Machine-learning estimates, not calculations

TaN(10-11) (P-62m)/cubic Nb3Ge(100) by ML-r²SCAN+rVV10 => work of separation 3.8 J/m²
cubic YAg(110)/rhombohedral Ga2O3(01-12) by ML-r²SCAN+rVV10 (remark: this method failed a lab check: work of separation) => work of separation 2.7 J/m²
hexagonal AlB2(0001)/tetragonal Ti2N(110) by ML-r²SCAN+rVV10 => work of separation 4.8 J/m²
orthorhombic BaAg2(011)/cubic ZnSe(110) by ML-r²SCAN+rVV10 (remark: this method failed a lab check: work of separation) => work of separation 0.9 J/m²
orthorhombic MgGeN2(100)/rhombohedral TlErS2(0001) by ML-r²SCAN+rVV10 => work of separation 0.3 J/m²
Ir(111) on Ga2O3(100) (β-gallia structure) by ML-r²SCAN+rVV10 (remark: this method failed a lab check: a work of adhesion's change between two substrates) => work of separation 0.9 J/m²
tetragonal MnIr(112)/cubic HfMo2(110) by ML-r²SCAN+rVV10 => work of separation 5 J/m²
P-31m Ta2N(10-10) on P2/c ScNbO4(010) by ML-r²SCAN+rVV10 (remark: this method failed a lab check: work of separation) => work of separation 2.7 J/m²
hexagonal Nb2GaC(0001)/rhombohedral B13C2(01-12) by ML-r²SCAN+rVV10 => work of separation 4.8 J/m²
hexagonal ThNi2(0001)/tetragonal Ti2N(110) by ML-r²SCAN+rVV10 => work of separation 4.9 J/m²
hexagonal Ti2AlC(0001)/tetragonal TaO2(101) by ML-r²SCAN+rVV10 => work of separation 3.3 J/m²
I4/mmm MoSi2(101) on I41/amd YSi2(001) by ML-r²SCAN+rVV10 => work of separation 2.5 J/m²